Surrogate-model predictions

We ran estimated r2SCAN+rVV10 on the cubic LaPt2 (100)/cubic LiBr (100) interface (remark: this method failed a lab check: work of separation) and found that its ideal work of separation is 0.63 J/m2.

When the cubic V (100)/rhombohedral RbErS2 (10-14) interface is calculated with estimated r2SCAN+rVV10 (remark: this method failed a lab check: work of separation), the ideal work of separation is 1.3 J/m2.

We ran estimated r2SCAN+rVV10 on P63/mmc Ti2AlN(0001) on Pnma BaCO3(100) (remark: this method failed a lab check: work of separation) and found that its ideal work of separation is 1.43 J/m2.

When the cubic PdGa (110)/cubic Nb3Al2C (110) interface is calculated with estimated r2SCAN+rVV10, the ideal work of separation is 3.52 J/m2.

We ran estimated r2SCAN+rVV10 on the hexagonal Ti3AlC2 (0001)/orthorhombic NaMgF3 (010) interface (remark: this method failed a lab check: work of separation) and found that its ideal work of separation is 1.11 J/m2.

When Pm-3n Mo3Ga(100) on P42/nmc HfO2(001) is calculated with estimated r2SCAN+rVV10 (remark: this method failed a lab check: work of separation), the ideal work of separation is 1.85 J/m2.

We ran estimated r2SCAN+rVV10 on the Mo-terminated MoB2 (0001) (rhombohedral MoB2 type)/Ir (111) interface (remark: this method has passed no lab check, and failed one on pairs that react) and found that its ideal work of separation is 5.53 J/m2.

When Cmcm ScGe(001) on P63/mmc Os(0001) is calculated with estimated r2SCAN+rVV10, the ideal work of separation is 3.39 J/m2.